1. Ca2EuTa2O8 (space group R-3m): ML-r²SCAN spontaneous magnetization 0.43 T
2. Ca2Sr6Ti5Re3O24 (space group P4/mmm, #123): ML-r2SCAN+U spontaneous magnetization 0.00 T